Rough figures, taken from calculations and perturbed at random.

The approximate HSE06 result for the binding energy (C_O^2- + Zr_Hf^0 -> (C_O-Zr_Hf)^2-, isolated defects minus complex) of C on O's site next to Zr on Hf's site in HfO2 (Pca21) is about -0.15 eV.
The short answer is that the approximate r2SCAN+rVV10 with HSE06 band edges conduction band lineup (top layer measured from the bottom layer) for a SnSe2/ZrSe3 heterobilayer is about -0.58 eV.
The approximate r2SCAN prediction for the relative energy (Ga site in bulk-like GaAs vs. main interface site) of Sn replacing Al or Ga at the interface of AlAs grown on GaAs(001) (1.56×10¹⁴ cm⁻²) is 0.09 eV.
[approximate r2SCAN] The migration barrier ΔEm in all three dimensions (upper limit) for vacancy-assisted diffusion of substitutional Sn on Al sites in corundum Al2O3 (q=-2) (remark: 1 of the search's elastic bands or relaxations gave no result, which could hide a lower path) is 2.41 eV.
Density functional theory with approximate r2SCAN+rVV10 with HSE06 band edges puts the valence band lineup (film measured from the substrate) for CaMg2As2 (0001) [P-3m1] on top of CsH (100) [Fm-3m] at about 2.2 eV.
In the approximate dielectric-dependent hybrid + SOC description of β-Al0.25In0.25Ga1.5O3/β-Al0.75Ga1.25O3 on β-Ga2O3(−201), the conduction band lineup (second layer measured from the first layer) is 0.37 eV.
We consider In in a void of the film (site 2, with 1 Mo and 7 Si as neighbours) at a contact of amorphous Mo0.33Si0.67 on Si, sample 3, for which the approximate HSE06 + SOC segregation energy E_seg from the bulk is about -1.3 eV.
Approximate HSE06 + SOC segregation energy E_seg from the bulk for In substituting for Si in plane 2 (site 1, 4 Si neighbors) at the a-Mo0.33Si0.67/Si interface, sample 1: about -0.62 eV.
Using approximate r2SCAN+rVV10 with HSE06 band edges, we find that the valence band lineup (bottom layer measured from the top layer) for a BiTeBr/PtSe2 heterobilayer (remark: this method failed a lab check: barrier for holes) is about 0.80 eV.
The approximate r2SCAN data give the segregation energy at the most favourable site for I in Au at 900 K as about -1.1 eV.
Going by approximate HSE06, the (+/−) defect level above the top of the valence band for La-site Zr (Zr_La) in hexagonal La2O3 (P-3m1) should be 4.7 eV.
Next is a complex of O-site F and O-site F (F_O–F_O) in β-Ga2O3 (C2/m) (remark: at or just beyond a band edge in HSE06), where approximate PBE0 puts the (2+/0) defect level below the bottom of the conduction band at -0.30 eV.
For MoSeS on HfS2 (remark: this method failed a lab check: barrier for holes), the valence band lineup (bottom layer measured from the top layer) at the approximate r2SCAN+rVV10 with HSE06 band edges level of theory is about -1.06 eV.
